Machine-learning estimates, not calculations

Hf2S (0001) on a SiO2 (101) [P4_12_12] substrate; ML-r2SCAN+rVV10 (remark: this method failed a lab check: work of separation); work of separation: 3.04 J m⁻²
Sr (111)/Nb-terminated NbB2 (0001) stack; ML-r2SCAN+rVV10 (remark: this method has passed no lab check, and failed one on pairs that react); work of separation: 1.9 J m⁻²
R3m NiS(11-20) on Cmce CoGe2(110); ML-r2SCAN+rVV10; work of separation: 2.14 J m⁻²
AgLaOS (001) on a Sr3Sn2O7 (100) substrate; ML-r2SCAN+rVV10; work of separation: 1.31 J m⁻²
Cu (110) on a Tl2PtCl6 (110) substrate; ML-r2SCAN+rVV10 (remark: this method failed a lab check: work of separation); work of separation: 1.37 J m⁻²
RbHoSe2 (10-14) on a V2MoO8 (010) substrate; ML-r2SCAN+rVV10; work of separation: 0.97 J m⁻²
RuAl (110) on a GeSe (100) substrate; ML-r2SCAN+rVV10 (remark: this method failed a lab check: work of separation); work of separation: 1.77 J m⁻²
OsSb2 (110) on a NiF2 (110) substrate; ML-r2SCAN+rVV10; work of separation: 0.63 J m⁻²
BeS (110) on a BaSe (100) substrate; ML-r2SCAN+rVV10; work of separation: 0.35 J m⁻²
NiSb (10-11) on a SrS2 (001) substrate; ML-r2SCAN+rVV10 (remark: this method failed a lab check: work of separation); work of separation: 1.83 J m⁻²
P21/c Co2Al9(001) on Fm-3m KCl(100); ML-r2SCAN+rVV10 (remark: this method failed a lab check: work of separation); work of separation: 0.43 J m⁻²
KNdTe2 (10-11) on a CaCd2As2 (10-11) substrate; ML-r2SCAN+rVV10; work of separation: 0.52 J m⁻²
TlAgTe (100) on a Rb2O (111) substrate; ML-r2SCAN+rVV10; work of separation: 0.76 J m⁻²
NbGe2 (0001) on a Pt (111) substrate; ML-r2SCAN+rVV10; work of separation: 4.52 J m⁻²
Ir2Si (001) on a KZnF3 (100) substrate; ML-r2SCAN+rVV10 (remark: this method failed a lab check: work of separation); work of separation: 0.82 J m⁻²
Fd-3m SrPd2(100) on Pmc21 AlInN2(100) [wurtzite (11-20)]; ML-r2SCAN+rVV10 (remark: this method failed a lab check: work of separation); work of separation: 2.16 J m⁻²
NdSe (100) on a PrAlO3 (01-12) substrate; ML-r2SCAN+rVV10 (remark: this method failed a lab check: work of separation); work of separation: 1.15 J m⁻²
Fm-3m Rh2P(111) on Pm-3m Ca3SnO(110); ML-r2SCAN+rVV10 (remark: this method failed a lab check: work of separation); work of separation: 1.67 J m⁻²
Cu (100) on a BaBr2 (001) substrate; ML-r2SCAN+rVV10 (remark: this method failed a lab check: work of separation); work of separation: 0.61 J m⁻²
WB2 (0001) on an AlSb (111)A substrate; ML-r2SCAN+rVV10 (remark: this method failed a lab check: work of separation); work of separation: 2.85 J m⁻²
InSe (0001) [P-6m2] on an AlP (111)A substrate; ML-r2SCAN+rVV10; work of separation: 0.44 J m⁻²
TiRu (100) on a V2B3 (010) substrate; ML-r2SCAN+rVV10; work of separation: 7.09 J m⁻²
YRh2 (110) on an YH2 (110) substrate; ML-r2SCAN+rVV10; work of separation: 2.82 J m⁻²
Cu2SnTe3 (010) on a Be (0001) substrate; ML-r2SCAN+rVV10; work of separation: 0.94 J m⁻²
ZrC (100) on a SnO2 (110) substrate; ML-r2SCAN+rVV10 (remark: this method failed a lab check: work of separation); work of separation: 1.46 J m⁻²
CrB4 (101) on an InGaP2 (100) [zincblende (110)] substrate; ML-r2SCAN+rVV10 (remark: this method failed a lab check: work of separation); work of separation: 1.64 J m⁻²
Ca4Al6O13 (100) on a tetragonal BaTiO3 (100) substrate; ML-r2SCAN+rVV10; work of separation: 1.51 J m⁻²
P-3m1 TiSe2(0001) on I4/mmm XeF2(101); ML-r2SCAN+rVV10 (remark: this method failed a lab check: work of separation); work of separation: 0.16 J m⁻²
Ti2AlC (0001) on a K3Bi (10-10) substrate; ML-r2SCAN+rVV10 (remark: this method failed a lab check: work of separation); work of separation: 1 J m⁻²
HfH2 (112) on a TaMoN (001) substrate; ML-r2SCAN+rVV10; work of separation: 2.13 J m⁻²
TiRe (110) on a TaB (010) substrate; ML-r2SCAN+rVV10; work of separation: 6.23 J m⁻²
Li (110)/HfSi2 (101) stack; ML-r2SCAN+rVV10 (remark: this method has passed no lab check, and failed one on pairs that react); work of separation: 1.99 J m⁻²